{"compound": "Co on a GaAs (110) substrate", "method": "ML-r²SCAN", "interfacial energy [J/m^2]": 1.9}
{"compound": "ZrB2 on Si(001), with segregated Ga", "method": "ML-r²SCAN", "interfacial energy [J/m^2]": 1.9}